Surrogate-model predictions

Formula & Theory & Remark & Work of separation [J/m²] \\
\hline
hexagonal Zr5Al3C(10-10) on an orthorhombic Ta5B6(010) substrate & surrogate r2SCAN+rVV10 & - & 4.4 \\
η′-Cu6Sn5(110) on a hexagonal YCu5(10-10) substrate & surrogate r2SCAN+rVV10 & - & 2.7 \\
α-Pt2Si(100) on a monoclinic Ta2O5(110) substrate & surrogate r2SCAN+rVV10 & this method failed a lab check: work of separation & 1.1 \\
rhombohedral NiBr2(0001) on a rock-salt NdN(100) substrate & surrogate r2SCAN+rVV10 & - & 0.6 \\
hexagonal Hf5Al3N(10-10) on an orthorhombic Ti3B4(001) substrate & surrogate r2SCAN+rVV10 & - & 3.1 \\
tetragonal V8N(100) on a WC-type MoP(0001) substrate & surrogate r2SCAN+rVV10 & - & 5.8 \\
Sc(0001) on SrO(001) (rock salt structure) & surrogate r2SCAN+rVV10 & this method failed a lab check: a work of adhesion's change between two substrates & 1.2 \\
Pbam Pb3O4(100) on Fm-3m CaF2(110) & surrogate r2SCAN+rVV10 & - & 0.7 \\